Approximate values: calculated results with some random noise added.

In this work, the upper bound to the energy barrier for migration in three dimensions for gold hopping between interstitial positions in 4H-silicon carbide (P63mc, -1 charge state) at the approximate r2SCAN level is about 2.29 eV.
The approximate r2SCAN number for the upper bound to the energy barrier for migration in three dimensions of W migration by the vacancy mechanism in HfO2 (P21/c, monoclinic, on Hf's site, paired with a vacancy of Hf, charge -2) (remark: The r2SCAN search in the smaller supercell gave a path whose top lies 0.2 eV above this path's highest saddle in that same cell) is about 4.7 eV.
The approximate r2SCAN prediction for the upper bound to the energy barrier for migration in three dimensions of lithium hopping between interstitial positions in rhombohedral yttrium oxyfluoride (R-3m, +1 charge state) (remark: The lowest form's or the saddle's largest moves, in the smaller cell and then in HSE06, add up to over 0.8 Å, so HSE06's value is less sure) is 2.1 eV.
Within approximate r2SCAN, the upper bound to the energy barrier for migration in three dimensions for platinum hopping between interstitial positions in rutile stannic oxide (P42/mnm, +2 charge state) comes to about 1.79 eV.
[approximate r2SCAN] The upper bound to the energy barrier for migration in three dimensions for Cu migration by the vacancy mechanism in NiSi (Pnma, orthorhombic, on Ni's site, paired with a vacancy of Ni) is 2.94 eV.
Here the upper bound to the energy barrier for migration in three dimensions for Hf migration by the vacancy mechanism in Al2O3 (C2/m, θ-phase, on Al's site, paired with a vacancy of Al, charge -2) is given by approximate r2SCAN as 3.82 eV.
Question: For bromine hopping between interstitial positions in wurtzite zinc(II) oxide (P63mc, +1 charge state) (remark: In r2SCAN a form with the displaced host atom further from the guest, or the host further rearranged, lies up to 0.2 eV below the lowest compact form), what is the upper bound to the energy barrier for migration in three dimensions in approximate r2SCAN? Answer: 0.64 eV.
For sodium hopping between interstitial positions in orthorhombic yttrium trifluoride (Pnma, +1 charge state), the approximate r2SCAN upper bound to the energy barrier for migration in three dimensions is 1.82 eV.
Evaluating the upper bound to the energy barrier for migration in three dimensions for chromium hopping between interstitial positions in ordered ferroelectric Hf0.5Zr0.5O2 (Pc, neutral, unpaired electrons: 2) (remark: If the spin changes on the way, to 4 unpaired electrons, the barrier in r2SCAN could be as low as 1.94 eV; If the spin changes on the way, to 4 unpaired electrons, the barrier in HSE06 could be as low as 1.79 eV) with approximate r2SCAN gives 3.87 eV.
If approximate r2SCAN is used for fluorine hopping between interstitial positions in bulk 2H-molybdenum disulphide (P63/mmc, -1 charge state) (remark: r2SCAN's barrier changed by -0.11 eV from the smaller supercell to the larger, so it may not be converged in the cell's size), the resulting upper bound to the energy barrier for migration in three dimensions is about 3.62 eV.
Entry for Ag migration by the interstitial mechanism in GaN (P63mc, wurtzite, charge +1): approximate r2SCAN upper bound to the energy barrier for migration in three dimensions = 0.91 eV.
